These calculated values have been blurred a little, so none is exact.

Result for Ag (111) bonded to sinoite-type Si$_2$N$_2$O (110) (remark: this method failed its lab check), approximate r2SCAN+rVV10 level, work of interfacial separation per unit area: about 0.86 J/m^2.
For a complex of oxygen in an interstitial position and a silicon-on-carbon antisite defect ($\mathrm{O_{i}}$–$\mathrm{Si_{C}}$) in 4H-silicon carbide, we find the approximate DFT-HSE06 metastable (0/+1) level's depth below the conduction band minimum to be about 1.97 eV.
The approximate r2SCAN+rVV10 with HSE06 band edges conduction band lineup (AlF$_3$ measured from PbSe) for AlF$_3$ (01$\bar{1}$2) [R$\bar{3}$c] on PbSe (100) [Fm$\bar{3}$m] is 1.7 eV.
We consider the tin–vacancy pair ($\mathrm{V_{Si}}$–$\mathrm{Sn_{Si}}$) in silicon (remark: the host may rearrange around v_Si(-2)), for which the approximate DFT-r2SCAN pair binding energy ($\mathrm{Sn_{Si}}^{0}$ + $\mathrm{V_{Si}}^{-2}$ → ($\mathrm{Sn_{Si}}$-$\mathrm{V_{Si}}$)$^{-2}$, energy cost of separating the pair) is about 1.18 eV.
Property: conduction band lineup (AlP measured from In$_{0.125}$Al$_{0.375}$Ga$_{0.5}$As$_{0.125}$P$_{0.875}$); system: the interface of In$_{0.125}$Al$_{0.375}$Ga$_{0.5}$As$_{0.125}$P$_{0.875}$ with AlP (substrate: GaP(001)); approximate HSE06 + spin-orbit coupling value: about -0.41 eV.
At the approximate r2SCAN (VASP, relaxed) level, the dopant segregation energy referenced to the bulk for sample 1 of the contact of amorphous Zr$_{0.50}$Si$_{0.50}$ on silicon with Si replaced by Ga at plane 2, site 3 (4 Si neighbours) is -0.6 eV.
For the pair binding energy (Fermi level in the middle of the gap, energy cost of separating the pair) of a complex of fluorine in an interstitial position and nitrogen on the oxygen site ($\mathrm{F_{i}}$–$\mathrm{N_{O}}$) in monoclinic zirconia (P2$_1$/c, monoclinic) (remark: N_O–F_i can rearrange into a lower defect; F_i can rearrange into a lower defect), approximate DFT-HSE06 yields about 0.18 eV.
System: a complex of hydrogen in an interstitial position and lanthanum on the hafnium site ($\mathrm{H_{i}}$–$\mathrm{La_{Hf}}$) in monoclinic hafnium oxide; functional: approximate PBE0; (−2/0) level relative to the valence band maximum: about 4.6 eV.
[approximate DFT-HSE06] The pair binding energy (neutral pair from neutral constituents, energy cost of separating the pair) for a complex of a substitutional carbon impurity and a substitutional carbon impurity ($\mathrm{C_{Ge}}$–$\mathrm{C_{Ge}}$) in germanium is -0.64 eV.
